Machine-learning estimates for possibly hypothetical materials (not simulated directly)

Calculations on LaCo2BSb (#107) with ML-DFT-r2SCAN yield an RMS Fermi velocity of 2.96 ×10⁵ m/s.
Calculations on yttrium selenite (Y2(SeO3)3) (#2) with ML-DFT-r2SCAN yield a bulk modulus of 34 GPa.